Estimated by a model fitted to DFT

compound  method  remark  work of separation [J/m²]
cubic CsBr(110)/rhombohedral CaCN2(01-12) stack  surrogate r²SCAN+rVV10  -  0.3
rhombohedral Sr2NBr(10-14)/trigonal SrMg2N2(0001) stack  surrogate r²SCAN+rVV10  -  0.59
P6422 TaSi2(0001) on Pnnm CrB4(001)  surrogate r²SCAN+rVV10  -  4.11
Pa-3 CuS2(110) on Pa-3 PdAs2(110)  surrogate r²SCAN+rVV10  -  1.73
β-W(100)/bcc Li(100) stack  surrogate r²SCAN+rVV10  -  2.51
film of Zn(0001) on Sr-terminated SrZrO3(010)  surrogate r²SCAN+rVV10  this method failed a lab check: a work of adhesion's change between two substrates  0.92
fluorite-type DyH2(110)/tetragonal TiGa3(112) stack  surrogate r²SCAN+rVV10  -  1.83
P21/m Ir4Si5(001) on Fm-3m Yb(110)  surrogate r²SCAN+rVV10  -  2.64
Pm-3m LiTl(100) on P-3m1 CaCd2Sb2(10-11)  surrogate r²SCAN+rVV10  this method failed a lab check: work of separation  0.84
film of CuAu(101) on PtCoO2(01−12)  surrogate r²SCAN+rVV10  this method has passed no lab check, and failed one on pairs that react  1.91
tetragonal Mn2Au(001)/cubic TiRu(110) stack  surrogate r²SCAN+rVV10  -  3.97
orthorhombic Cu2SnTe3(121)/hexagonal Zr(10-11) stack  surrogate r²SCAN+rVV10  -  2.66